At the ML-DFT (r2SCAN) level, CuNiF8 (space group P2/c) shows a mean longitudinal optical phonon energy of 48.3 meV.